Output of a DFT surrogate for materials that may not exist (not first-principles results):

Ca<sub>2</sub>MnPbSe<sub>4</sub> (Pmm2) / ML-r2SCAN+rVV10 / estimated slope of the minimum direct gap vs. ln(V/V<sub>0</sub>) 2.8 eV